Estimated by a model fitted to DFT

| crystal | theory | remark | interfacial work of separation [J/m²] |
|---|---|---|---|
| PdCoO<sub>2</sub>(0001)/Fe<sub>4</sub>N(111) | ML-r2SCAN+rVV10 | - | 5.8 |
| ScS(100)/CdO(100) | ML-r2SCAN+rVV10 | this method failed a lab check: work of separation | 2.2 |